Provenance: each value below was estimated by a machine-learned model emulating the named method, and none was calculated or measured. Some random noise has been added.

In ML-predicted r2SCAN, the segregation energy (best interface site versus semiconductor bulk, negative values favour pile-up) associated with the Ti3Pt5/Si(110) interface with an extra C atom between lattice sites (remark: an idealized interface) is about -1.3 eV.
The entry for the nearest-neighbour configuration of the Al_i defect and Cu on a host lattice site in Si (Fd-3m) records the ML-predicted HSE06 pairing energy (isolated neutral defects minus neutral pair, positive if bound) as 3.4 eV.
ML-predicted HSE06 puts the defect-defect binding energy for the O vacancy immediately neighbouring the Be-on-Y substitution in bixbyite Y2O3 (remark: all defects neutral) at 5.2 eV.
Note that the ML-predicted r2SCAN+rVV10 film-substrate work of separation (including relaxation, with the impurity remaining on the surface where it is more stable) for Sn(100) bonded to Ta-ended ε-Fe2N-type Ta2N(0001) with Si at an areal density of 8.3 nm^-2 in between (remark: this method has passed no lab check, and failed one on pairs that react) is about 1.66 J/m2.
For Ru(0001) bonded to Zr-ended CaZrO3(010) (orthorhombic perovskite structure) with 1.1e15 atoms/cm² of Cl in between (remark: not checked against measurements), the film-substrate work of separation (including relaxation, with the impurity remaining on the surface where it is more stable) at the ML-predicted r2SCAN level of theory is 0.63 J/m2.
